Properties predicted by machine learning for real and hypothetical materials:

ML-r2SCAN+U+rVV10 predicts that Fe7Br16 (P21/c, no. 14) has a distance to the next valence band of its spin of 0.003 eV.
ML-r2SCAN+rVV10 gives Cs14ReAs3Br4Cl5 (I4mm) a distance to the next valence band of its spin of 0.260 eV.
ML-r²SCAN gives NpSrF6 (Fm-3m, no. 225) a distance to the next valence band of its spin of 0.004 eV.
ML-r²SCAN predicts that IrGaSr2O6 (P21/c, no. 14) has a distance to the next valence band of its spin of 0.005 eV.
ML-r2SCAN+rVV10 predicts that ULi2Cs2Te4 (C2/m, no. 12) has a distance to the next valence band of its spin of 0.144 eV.
ML-r²SCAN predicts that Ga2Cu2Ba3F16 (P-1, no. 2) has a distance to the next valence band of its spin of 0.021 eV.
ML-r²SCAN predicts that Mg6Ti3Cu2SiO16 (I41/amd) has a distance to the next valence band of its spin of 0.004 eV.
ML-r2SCAN+rVV10 gives CeI2Br2 (C2/c, no. 15) a distance to the next valence band of its spin of 0.009 eV.
ML-r2SCAN+U predicts that MoNaF4 (P21/c, no. 14) has a distance to the next valence band of its spin of 0.012 eV.
ML-r²SCAN predicts that Cu3La8O16 (P-1, no. 2) has a distance to the next valence band of its spin of 0.088 eV.
ML-r²SCAN gives V4Y3LaO16 (P-42m, no. 111) a distance to the next valence band of its spin of 0.011 eV.
ML-r²SCAN gives AlFe2BSe5 (P-4m2) a distance to the next valence band of its spin of 0.211 eV.